Estimated by a model fitted to DFT

ML-predicted HSE predicts that C on O's site next to Zn on Zr's site in HfZrO4 in Pc (an ordered alloy) (remark: shallow levels aren't counted) has a (5+/4+) level relative to the valence band maximum of 0.1 eV.